Estimated by a model fitted to DFT

## monoclinic hafnia in #14, Nb(Hf)-Re(Hf)
surrogate hybrid DFT (HSE06) results
E_b (Nb(Hf) (q = -1) + Re(Hf) (q = 0) -> (Nb(Hf)-Re(Hf)) (q = -1), > 0 is attractive): 0.16 eV

## 4H-SiC in P63mc, interstitial Mn next to interstitial O
surrogate hybrid DFT (HSE06) results
E_b (Mn(i) (q = 0) + O(i) (q = 0) -> (Mn(i)-O(i)) (q = 0), > 0 is attractive): 1.44 eV

## monoclinic ZrO2 in P21/c, As on O's site next to Hf on Zr's site
ML-estimated hybrid DFT (HSE06) results
E_b (E_F at midgap, > 0 is attractive): 0.02 eV

## wurtzite gallium nitride in #186, Li(Ga)-P(Ga)
ML-hybrid DFT (HSE06) results
E_b (Li(Ga) (q = -2) + P(Ga) (q = +2) -> (Li(Ga)-P(Ga)) (q = 0), > 0 is attractive): 2.12 eV